ML estimates for known or invented materials.

Ni3MoO6 (R3), Ni and Mo on each other's sites, charge: 0
functional: ML-DFT-r2SCAN
energy to exchange two nearby atoms: 2.44 eV

Cu2 Ga1 (Pnma), Cu_Ga–Ga_Cu double antisite, charge: 0
functional: ML-DFT-r2SCAN
energy to exchange two nearby atoms: 0.43 eV

Au1 Ba2 Rh1 Sr6 (Fm$\bar{3}$m), Au_Rh–Rh_Au double antisite, charge: 0
functional: ML-DFT-r2SCAN
energy to exchange two nearby atoms: 0.06 eV

FeCu3 (Fm-3m), Cu and Fe on each other's sites, charge: 0
functional: ML-DFT-r2SCAN
energy to exchange two nearby atoms: -0.18 eV

C$_{12}$H$_{18}$Fe$_3$N$_4$O$_{18}$ (P$\bar{1}$), C_Fe–Fe_C double antisite, charge: 0
functional: ML-r2SCAN+U
energy to exchange two nearby atoms: 2.64 eV

Dy1 O12 Sc1 W3 (P$\bar{3}$m1), W_Sc–Sc_W double antisite, charge: 0
functional: ML-DFT-r2SCAN
energy to exchange two nearby atoms: 3.93 eV

CaAg2Zn9 (Cmmm), Ca and Ag on each other's sites, charge: 0
functional: ML-DFT-r2SCAN
energy to exchange two nearby atoms: 1.58 eV

Ca2 Pb2 Pd3 Sn1 (Pm$\bar{3}$m), Pd_Sn–Sn_Pd double antisite, charge: 0
functional: ML-DFT-r2SCAN
energy to exchange two nearby atoms: 1.52 eV